Estimates from a network trained on simulations for real and hypothetical materials:

CaYTe2 [P6_3/mmc]; ML-r2SCAN+rVV10; K0 53 GPa
Sc2TeSe2 [Immm]; ML-DFT-r2SCAN; K0 47.8 GPa
Pb2ZrTiO6(100) (I4mm) [perovskite (110)]/NaTlO2(10-14) (R-3m) interface; ML-r2SCAN+rVV10 with HSE06 band edges; valence band discontinuity ΔEv (positive if higher in Pb2ZrTiO6) 0.89 eV
Pm-3m HoMg(110) on Fm-3m ZrO2(111); ML-r2SCAN+rVV10 with HSE06 band edges (remark: this method failed a lab check; 4f levels left out); n-SBH 0.66 eV
BiTaO4 [Pnna], Fe on the Bi site, under the most favorable growth conditions for the defect; ML-r2SCAN with HSE06 band edges (remark: further charges may be stable); defect formation energy at mid-gap 1.50 eV
P-3m1 SrZn2As2(10-11) on I-42m Cu2ZnGeSe4(001); ML-r2SCAN+rVV10 (remark: this method failed a lab check); interface separation energy 0.74 J/m^2
BaZr2N3 [Immm]; ML-DFT-r2SCAN; ΔEf -1.63 eV/atom
NaInSe2(11-20) (R-3m) contacted by LaSe(100) (Fm-3m), coincidence cell 2; ML-r2SCAN+rVV10 with HSE06 band edges (remark: this method failed a lab check); n-SBH -0.18 eV